BOCl (P4/nmm) was studied in ML-r2SCAN + spin-orbit coupling, where its r2SCAN+SOC band gap equals 6.5 eV.

Within ML-r2SCAN + spin-orbit coupling, Sr6ScIn(BO3)6 (R-3, #148) is found to have a r2SCAN+SOC band gap of 5.2 eV.